Estimates, from a fitted model

For each compound: ML-estimated thermal conductivity [W/(cm K)]; ML-estimated formation enthalpy [eV/atom]; ML-estimated bulk modulus K [gigapascals]; ML-estimated melting point [K]
Ca1.008Mg0.984Fe0.005Mn0.0015Sc0.0015C2O6 | 0.057, -2.39, 98, 1315
InAs0.07P0.93 (F-43m) | 0.228, -0.35, 67, 1259
SiO7Br2 | 0.0319, -0.61, 31.5, 567
CsRb2Sn2Br5Cl2 | 0.00367, -1.49, 13.4, 658
PrB(SbO4)2 | 0.0390, -2.35, 113, 1583
Sn0.82Ni0.18 | 0.296, -0.14, 70, 700
NiScP (F-43m, No. 216) | 0.076, -1.25, 146, 1838
Ni0.2Sr0.8ZrO3 | 0.0228, -3.46, 155, 2453